| formula | symmetry | system | theory | remark | ionization potential (IP) [eV] |
|---|---|---|---|---|---|
| Ge₂S (010) surface | Cmcm | - | ML-r²SCAN+rVV10 | - | 5.02 |
| Cl₁₆Cs₃KMg₄Rb₄ (102) surface | P1 | - | ML-r²SCAN+rVV10 | - | 6.30 |
| O₃Se₂SnSr₄ (0001) surface | R3̄m | - | ML-r²SCAN | - | 5.15 |
| barium metaniobate (BaNb₂O₆) | Pbcn | (121)-oriented surface | ML-r²SCAN | - | 6.92 |
| CuHo₂LiS₄ (011) surface | P2₁/c | - | ML-r²SCAN | 4f levels left out | 4.83 |
| C₃FeK₆Si₁₂ (102̄) surface | P2₁ | - | ML-r²SCAN | - | 2.69 |
| Mg2GeSiN4 | Pmn21 | (110) surface | ML-r²SCAN | - | 4.39 |
| BeMg₄S₁₆Zn₁₁ (101) surface | I4̄2m | - | ML-r²SCAN | - | 6.40 |
| BaCaMgMoO₆ (011̄2) surface | R3 | - | ML-r²SCAN | - | 4.94 |
| CuGdO₃ (010) surface | Pbcm | - | ML-r²SCAN | - | 5.90 |
| HgMg₈S₁₂Zn₃ (010) surface | Cc | - | ML-r²SCAN+rVV10 | - | 6.49 |
| Mo₃O₈Sr₂ (100) surface | C2/m | - | ML-r²SCAN | - | 1.62 |
| Ba3SrSn16Te20 | R3 | (11-20) surface | ML-r²SCAN+rVV10 | - | 4.54 |
| NaNiO₄V (0001) surface | R3̄ | - | ML-r²SCAN+U | - | 5.66 |
| Sr2(CTl2)F2 | P-3m1 | (01-11) surface | ML-r²SCAN+rVV10 | - | 3.43 |
| HoLiS₂ (011̄5) surface | R3̄m | - | ML-r²SCAN | 4f levels left out | 5.51 |
| CsScSe₂ (101̄4) surface | R3̄m | - | ML-r²SCAN | - | 4.30 |
| ZnMn4O5 | I4/m | (310) surface | ML-r²SCAN+U | - | 4.12 |
| Cs₂SnTe₄Zr (101̄) surface | P2/c | - | ML-r²SCAN+rVV10 | - | 3.44 |
| neodymium pyrosilicate (Nd₂Si₂O₇) | C2/m | (201̄)-oriented surface | ML-r²SCAN | 4f levels left out | 6.43 |
| CrNaO₆Zr₂ (110) surface | C2/c | - | ML-r²SCAN+U | - | 5.19 |
| C₉H₁₁Br₂NO₅ (101) surface | P1̄ | - | ML-r²SCAN+rVV10 | - | 6.09 |
| CeNa₆O₅ (001) surface | Cmcm | - | ML-r²SCAN | - | 2.88 |
| C₄H₅LiO₂ (111̄) surface | C2/c | - | ML-r²SCAN+rVV10 | - | 5.90 |